{"compound": "SmPtSi", "space_group": "I4₁md, No. 109", "method": "ML-r2SCAN", "elastic constant (C44) [GPa]": 44.3}
{"compound": "sodium tetrachloroberyllate", "space_group": "Fd3̄m, No. 227", "method": "ML-r2SCAN", "elastic constant (C44) [GPa]": 11.0}
{"compound": "La₆TcSb", "space_group": "P4/mmm, No. 123", "method": "ML-r2SCAN", "elastic constant (C44) [GPa]": 21.6}
{"compound": "Ba₃Ti₂P₂Pt₄", "space_group": "Fmm2, No. 42", "method": "ML-r2SCAN+rVV10", "elastic constant (C44) [GPa]": 30.1}
{"compound": "Sr₂PdZn₃", "space_group": "Fmmm, No. 69", "method": "ML-r2SCAN", "elastic constant (C44) [GPa]": 18.0}
{"compound": "Zr₂Zn₂Al", "space_group": "I4/mmm, No. 139", "method": "ML-r2SCAN", "elastic constant (C44) [GPa]": 79.9}
{"compound": "Ag₂HgGeSe₂Te₂", "space_group": "Fmm2, No. 42", "method": "ML-r2SCAN+rVV10", "elastic constant (C44) [GPa]": 16.8}
{"compound": "Ag2Sb", "space_group": "Fd-3m", "method": "ML-r2SCAN", "elastic constant (C44) [GPa]": 20.8}
{"compound": "CaLu2VO6", "space_group": "P1", "method": "ML-r2SCAN+U", "elastic constant (C44) [GPa]": 70.5}
{"compound": "Hf₃Zr₃RhSb₂", "space_group": "P6̄2m, No. 189", "method": "ML-r2SCAN", "elastic constant (C44) [GPa]": 88.6}
{"compound": "BiScO₄", "space_group": "P2/c, No. 13", "method": "ML-r2SCAN", "elastic constant (C44) [GPa]": 77.6}
{"compound": "Y₂ZrSi₂", "space_group": "P4/mbm, No. 127", "method": "ML-r2SCAN", "elastic constant (C44) [GPa]": 81.7}
{"compound": "Ba₄CaMg₃", "space_group": "Pmmm, No. 47", "method": "ML-r2SCAN", "elastic constant (C44) [GPa]": 10.8}
{"compound": "CaCo₂PtBi", "space_group": "I4mm, No. 107", "method": "ML-r2SCAN", "elastic constant (C44) [GPa]": 27.1}
{"compound": "VTi₃Se₆", "space_group": "R3̄, No. 148", "method": "ML-r2SCAN", "elastic constant (C44) [GPa]": 49.9}
{"compound": "Sc₂Ti₂SnSb", "space_group": "P4/mmm, No. 123", "method": "ML-r2SCAN", "elastic constant (C44) [GPa]": 50.5}
{"compound": "Ga₂ScAg₂", "space_group": "P4/mbm, No. 127", "method": "ML-r2SCAN", "elastic constant (C44) [GPa]": 48.5}
{"compound": "BiH₃", "space_group": "P2₁3, No. 198", "method": "ML-r2SCAN+rVV10 and r2SCAN", "elastic constant (C44) [GPa]": 9.9}
{"compound": "HfTiReGe", "space_group": "P6₃mc, No. 186", "method": "ML-r2SCAN", "elastic constant (C44) [GPa]": 87.0}
{"compound": "ScPb₄Ga", "space_group": "C2/m, No. 12", "method": "ML-r2SCAN", "elastic constant (C44) [GPa]": 14.4}
{"compound": "Zr₂Nb₅BiMo₄RuPt₉", "space_group": "P4/mmm, No. 123", "method": "ML-r2SCAN", "elastic constant (C44) [GPa]": 98.6}
{"compound": "Ca₅P₄", "space_group": "Cmce, No. 64", "method": "ML-r2SCAN+rVV10", "elastic constant (C44) [GPa]": 32.1}
{"compound": "MgAl2ZrN4", "space_group": "P-3m1", "method": "ML-r2SCAN", "elastic constant (C44) [GPa]": 99.8}
{"compound": "BiCoMnO₆", "space_group": "P312, No. 149", "method": "ML-r2SCAN+U", "elastic constant (C44) [GPa]": 101.6}